Approximate values: calculated results with some random noise added.

The valence band offset of HfSeS with respect to PtTe₂ obtained with approximate r2SCAN+rVV10 with HSE06 band edges for PtTe2 on HfSeS (remark: unreliable, as it has next to no gap; this method failed a lab check: barrier for holes) is about -1.39 eV.
The approximate r²SCAN number for the pairing energy for V_O⁺¹ + V_O⁺² ⇌ (V_O–V_O)⁺³ (positive if bound) of a nearest-neighbor V_O–V_O pair in C-type scandium oxide is -0.5 eV.
The approximate r2SCAN (Ansatz, on a learned potential's structure, mesh ang: 32) data give the energy of segregation per defect for a (101̄1) grain boundary in Ru with O at interstitial sites 1 and 2 as about -1.9 eV.
The short answer is that the approximate HSE06 peak energy of the highest guest-atom jump for Hf migration by the vacancy mechanism in Ga2O3 (C2/m, β-phase, on Ga's site, paired with a vacancy of Ga, charge -2) (remark: r2SCAN's barrier changed by -0.35 eV from the smaller supercell to the larger, so it may not be converged in the cell's size) is about 2.34 eV.
We report the approximate HSE06 ε(0/-1) − Ev for a nearest-neighbor As_C–As_C pair in cubic C (carbon) (#227) (remark: As_C–As_C(0) has rearranged away from the named sites; the host may rearrange around As_C–As_C(0); As_C–As_C(0) may not be converged; As_C–As_C(-1) has rearranged away from the named sites; the host may rearrange around As_C–As_C(-1); As_C–As_C(-1) may not be converged) as 4.03 eV.
If you need the E_mig within the (0 0 1) plane for interstitial Sb diffusion in GaN (gallium nitride) (charge state -1) (remark: In r2SCAN a form with the displaced host atom further from the guest, or the host further rearranged, lies up to 0.3 eV below the lowest compact form), approximate r²SCAN gives about 2.0 eV.
Turning to a nearest-neighbor V_Te–V_Te pair in CdTe (cadmium telluride), the approximate HSE06 metastable Ec − ε(+3/+2) amounts to about 1.55 eV.
Using approximate PBE0, we find that the pairing energy for Ba_Hf⁰ + Y_Hf⁻¹ ⇌ (Ba_Hf–Y_Hf)⁻¹ (positive if bound) for a nearest-neighbor Y_Hf–Ba_Hf pair in monoclinic hafnium oxide (remark: Ba_Hf–Y_Hf(-1) has rearranged away from the named sites; the host may rearrange around Ba_Hf–Y_Hf(-1); the host may rearrange around Ba_Hf(0)) is 0.6 eV.
